{"formula": "amorphous Si50Sb20Te25Se5", "xc": "an ML model of a learned potential", "mass per unit volume [g/cm³]": 4.43}